Output of a DFT surrogate (not simulated directly).

We ran ML-r2SCAN+rVV10 on C₁₀H₁₀AgMnF₄N₄S (P2₁2₁2) and found that its estimated direct-gap volume deformation potential aV is 0.85 eV.